## tetragonal KLiO9Pb6Sr2 [I4/mmm, #139], at 300 K
ML-r²SCAN results
lattice thermal conductivity κ_pure of isotopically pure material: 2.0 W/mK

## orthorhombic H2Na3O6Pu [Fdd2, #43], at 300 K
ML-r2SCAN+U results
lattice thermal conductivity κ_pure of isotopically pure material: 1.4 W/mK

## orthorhombic cesium tetrafluoroberyllate [Pnma, #62], temperature: 300
ML-r²SCAN results
lattice contribution to the thermal conductivity at 300 K (directional average, single isotope per element, r2SCAN + BTE): 0.8 W/mK

## GaSiAsSeO7 [Cmcm], at 300 K
ML-r²SCAN results
lattice thermal conductivity κ_pure of isotopically pure material: 6 W/mK

## hexagonal BaCa2MgO6Sr2 [P-62m, #189]
ML-r²SCAN results
lattice contribution to the thermal conductivity at 300 K (directional average, single isotope per element, r2SCAN + BTE): 3 W/mK

## hexagonal CaO2Zr [P63/mmc, #194], temperature: 300
ML-r²SCAN results
lattice contribution to the thermal conductivity at 300 K (directional average, single isotope per element, r2SCAN + BTE): 32 W/mK

## rhombohedral Li3VB4·6H2O [R3, #146], at 300 K
ML-r²SCAN results
lattice thermal conductivity κ_pure of isotopically pure material: 2.0 W/mK

## rhombohedral ordered CaTe0.5S0.5 [R-3m, #166]
ML-r²SCAN results
lattice contribution to the thermal conductivity at 300 K (directional average, single isotope per element, r2SCAN + BTE): 5 W/mK

## orthorhombic silver bismuth telluride [Pnn2, #34]
ML-r2SCAN+rVV10 results
lattice contribution to the thermal conductivity at 300 K (directional average, single isotope per element, r2SCAN + BTE): 0.6 W/mK

## tetragonal Cs2GaInSe4 [I-42m, #121], temperature: 300
ML-r2SCAN+rVV10 results
lattice contribution to the thermal conductivity at 300 K (directional average, single isotope per element, r2SCAN + BTE): 1.5 W/mK

## monoclinic Be2MgO6Zn3 [C2/c, #15]
ML-r²SCAN results
lattice contribution to the thermal conductivity at 300 K (directional average, single isotope per element, r2SCAN + BTE): 14 W/mK

## orthorhombic Ba2Ga2O5 [Pbca, #61]
ML-r²SCAN results
lattice contribution to the thermal conductivity at 300 K (directional average, single isotope per element, r2SCAN + BTE): 1.7 W/mK